Machine-learning estimates, not calculations

Compound & Functional & Work of separation [J/m²] \\
\hline
I4/mmm In(110) on P-3m1 NiTe2(0001) & surrogate r²SCAN+rVV10 & 0.73 \\
I4/mmm MoSi2(001) on P4/mbm Hf3Si2(100) & surrogate r²SCAN+rVV10 & 3.55 \\